Predictions of a model fitted to DFT for materials that may not exist (not first-principles results)

Sr3Ca4GaCu12Si3 in Pbam, #55 | ML-r2SCAN | plasma frequency ωp: 2.8 eV
amorphous Ni65Pd9P5N21 (at.%) | ML-r2SCAN (remark: a learned potential made the glass) | density (d): 8.0 g/cc
hexagonal gallium nitride (10-10) contacted by silver(100) | ML-r2SCAN+rVV10 with HSE06 band edges (remark: this method failed a lab check) | ΦBn: 1.4 eV
Bi2O2Se in C2/c, #15, hydrogen interstitial defect (H_i) | ML-HSE06 (remark: further charges may be stable) | (+/0) donor level above the valence band: 1.6 eV
RaSrI4 in P212121, #19, (211) facet | ML-r2SCAN+rVV10 | surface energy σ: 0.3 J m-2
TaAs in I41md, #109, interstitial arsenic diffusion, path: the easiest | ML-r2SCAN on a learned potential's paths | Em: 0.9 eV
InPt3B4 in P63/m, #176 | ML-r2SCAN | plasma frequency ωp: 3.4 eV
SrBaSn in Pnma, (011) surface | ML-r2SCAN | energy of adsorption of NH3 (r²SCAN meta-GGA): -0.7 eV
InAu2 in I4/mmm, #139 | ML-HSE06 | estimated band gap: 0.0 eV
a-SiO2/(Al,Mg)Ox/a-HfO2 (Al:Mg = 50:50 in the interlayer) | ML-r2SCAN (remark: a learned potential made the glass; this method failed a lab check; the HfO2 is largely crystalline) | threshold voltage shift ΔVth: -0.13 V
MgZnTe2 in Pmc21, Te migration by the interstitial mechanism, path: the easiest | ML-HSE06 on a learned potential's paths | Em: 0.3 eV
Ag2W5S12 in P2, #3, (11-1) facet, from the bulk band edges | ML-r2SCAN+rVV10 | IP: 5.3 eV